Predictions of a model fitted to DFT for possibly hypothetical materials:

- film of Zr2InN(0001) on Li2Te(111): ML-r2SCAN+rVV10 (remark: this method failed a lab check) work of separation 0.9 J/m²